{"compound": "C₁₄H₂₄AuKN₂O₆S₂", "space_group": "P1̄, No. 2", "method": "ML-r2SCAN+rVV10", "m_e* (DOS) [m0]": 6}
{"compound": "Hf₉H₁₅CoNO₇P₂", "space_group": "Cc, No. 9", "method": "ML-r2SCAN+rVV10", "m_e* (DOS) [m0]": 5}
{"compound": "K₄HgAs₂", "space_group": "R3̄m, No. 166", "method": "ML-r2SCAN+rVV10", "m_e* (DOS) [m0]": 0.27}
{"compound": "magnesium titanate", "space_group": "C2/m, No. 12", "method": "ML-r²SCAN", "m_e* (DOS) [m0]": 7}
{"compound": "Li₄Ca₂TbNpP₁₆", "space_group": "P2₁/c, No. 14", "method": "ML-r2SCAN+rVV10", "m_e* (DOS) [m0]": 2.2}
{"compound": "Sr3Ti2V6CrO24", "space_group": "P-1", "method": "ML-r2SCAN+U", "m_e* (DOS) [m0]": 6}
{"compound": "C₄HF₂NO₂", "space_group": "P2₁/c, No. 14", "method": "ML-r2SCAN+rVV10", "m_e* (DOS) [m0]": 6}
{"compound": "LiZrPdIn", "space_group": "F4̄3m, No. 216", "method": "ML-r²SCAN", "m_e* (DOS) [m0]": 3}
{"compound": "SrZn2(AsO4)2", "space_group": "R-3", "method": "ML-r²SCAN", "m_e* (DOS) [m0]": 0.4}
{"compound": "CsLiGeSeS2", "space_group": "C2/m", "method": "ML-r2SCAN+rVV10", "m_e* (DOS) [m0]": 1.3}
{"compound": "C30H30Bi2O16Tm2", "space_group": "P21", "method": "ML-r2SCAN+rVV10", "m_e* (DOS) [m0]": 8}
{"compound": "CsAgHfF₆", "space_group": "P312, No. 149", "method": "ML-r²SCAN", "m_e* (DOS) [m0]": 0.6}
{"compound": "BaAl(BO3)F2", "space_group": "P-62c", "method": "ML-r²SCAN", "m_e* (DOS) [m0]": 0.5}
{"compound": "PdZn₂F₈", "space_group": "P1̄, No. 2", "method": "ML-r2SCAN+rVV10", "m_e* (DOS) [m0]": 8}
{"compound": "Ca6FeO8", "space_group": "Fm-3m", "method": "ML-r2SCAN+U", "m_e* (DOS) [m0]": 3}
{"compound": "Cs2HgGeTe4", "space_group": "I-42m", "method": "ML-r2SCAN+rVV10", "m_e* (DOS) [m0]": 0.4}
{"compound": "AgSc(SO4)2", "space_group": "C2/m", "method": "ML-r²SCAN", "m_e* (DOS) [m0]": 4}
{"compound": "Rb₂Co₃AgP₃S₁₀", "space_group": "P2₁/c, No. 14", "method": "ML-r2SCAN+rVV10", "m_e* (DOS) [m0]": 10}
{"compound": "K2BrF", "space_group": "P4/nmm", "method": "ML-r2SCAN+rVV10", "m_e* (DOS) [m0]": 0.4}
{"compound": "Na₂FeNpO₆", "space_group": "I4/mmm, No. 139", "method": "ML-r2SCAN+U", "m_e* (DOS) [m0]": 23}
{"compound": "CsSr2Cr2F11", "space_group": "I4/mmm", "method": "ML-r2SCAN+U", "m_e* (DOS) [m0]": 5}
{"compound": "beryllium selenide", "space_group": "P3̄m1, No. 164", "method": "ML-r2SCAN+rVV10", "m_e* (DOS) [m0]": 1.3}
{"compound": "Rb₃TaTeS₃", "space_group": "P1̄, No. 2", "method": "ML-r2SCAN+rVV10", "m_e* (DOS) [m0]": 2.5}
{"compound": "MnVBr₄", "space_group": "C2/m, No. 12", "method": "ML-r2SCAN+U+rVV10", "m_e* (DOS) [m0]": 4}